Surrogate-model predictions

Crystal	Functional	Remark	Work of separation [J/m²]
I41/amd YSi2(001) on Pnma CoB(210)	ML-predicted r2SCAN+rVV10	-	3.1
Pnnm NiSb2(010)/Pm-3m TiRu(100) junction	ML-predicted r2SCAN+rVV10	-	3
I4/mcm Mo5Si3(100)/P2_12_12_1 ZnO2H2(101) junction	ML-predicted r2SCAN+rVV10	this method failed a lab check: work of separation	1.6
Pm-3m ZrRu(111)/I4/mcm CoSn2(110) junction	ML-predicted r2SCAN+rVV10	-	3.5
I41/amd Mo2N(001) on Pm-3m ScAl3(111)	ML-predicted r2SCAN+rVV10	-	2.9
P6_3/mmc WSe2(0001)/F-43m BeTe(100) junction	ML-predicted r2SCAN+rVV10	-	0.3
P6/mmm NbAu2(11-20) on Fd-3m Ge(110)	ML-predicted r2SCAN+rVV10	this method failed a lab check: work of separation	2.7
P4_2/mnm TaO2(100)/P-3m1 Ti2O(10-10) junction	ML-predicted r2SCAN+rVV10	-	4.6
Pm-3m SrTl(110)/Fm-3m Fe3Al(111) junction	ML-predicted r2SCAN+rVV10	-	1.9
Fm-3m LiF(100)/I4/mmm K2UO4(001) junction	ML-predicted r2SCAN+rVV10	-	0.4
P6_3/mmc Tm(10-10)/I4_1/amd Mo2N(101) junction	ML-predicted r2SCAN+rVV10	-	3.9
Imma Zn2SnO4(001) [spinel (100)]/Cmce Ba2PdF6(100) junction	ML-predicted r2SCAN+rVV10	-	1.3
I4/mmm Mn2Au(001)/Pm-3n Nb3Ge(100) junction	ML-predicted r2SCAN+rVV10	-	3.6
Fddd Ag2SeO4(111)/P4_2/mnm TiO2(100) junction	ML-predicted r2SCAN+rVV10	-	0.5
R-3m Y2C(0001) on P6/mmm TaB2(0001)	ML-predicted r2SCAN+rVV10	-	4.1
P-3m1 Pd3P2S8(0001)/R-3m NaErS2(0001) junction	ML-predicted r2SCAN+rVV10	-	0.3